Estimates, from a fitted model

Columns: ML-estimated lattice component of the thermal conductivity [W/(m K)]; ML-estimated Debye temperature [K]; ML-estimated formation enthalpy [eV/atom]
Na2SnHgTe4 | 0.331 132 -0.53
MgPPt | 3.30 272 -0.80
EuMg₂Tl₂ | 2.37 173 -0.33
AlCsTe₂ | 0.78 115 -1.0
CuPbS₃ | 1.58 205 -0.30
YbBe2Sb2 | 6.5 260 -0.45
AgFe₂O₃ | 8.1 367 -1.3
trigonal GeBi₄Te₆.₈Co₀.₂ (space group P-3m1, trigonal) | 0.59 153 -0.20
orthorhombic CeGe₃Pt₂ (space group Cmmm, orthorhombic) | 2.76 260 -0.8
ordered Al₀.₂Ga₀.₈Sb | 19.2 275 -0.24
NiOsSb₆ | 2.62 242 -0.18
As₄In₃Na₃ | 1.17 217 -0.44
Ag₂EuP₂ | 1.46 234 -0.60
AsSiTe₃ | 0.97 189 -0.11
InSn0.85Si0.15AsS | 1.87 202 -0.40
CoCuTe₂ | 3.39 229 -0.21
AgAl₃Sb₂Te₂ | 2.34 222 -0.35
NaAgSb2 | 0.68 177 -0.19
Fe₁₁ScZr | 9.1 420 -0.12
TmNi4As2 | 3.19 350 -0.65
MgSi₂ | 8.4 462 -0.03
Rb2ICo3 | 1.96 144 -0.28
Hf4.95Ti0.05Ga0.16Sn3 (space group P63/mcm) | 3.11 246 -0.55
Ta₀.₈₁CoSb₀.₉₆Rh₀.₀₄ | 2.81 319 -0.31